Estimated by a model fitted to DFT

We ran estimated HSE06 on a pair made of a Cu interstitial defect and a N interstitial defect in 4H-SiC [No. 186] and found that its binding energy (positive if they attract) (Cu_i(+1) + N_i(0) → Cu_i–N_i(+1)) is 0.87 eV.
When a pair made of P substituting for O and Ta substituting for Hf in monoclinic HfO2 [No. 14] is calculated with surrogate HSE06, the binding energy (positive if they attract) (P_O(-1) + Ta_Hf(+1) → P_O–Ta_Hf(0)) is 0.72 eV.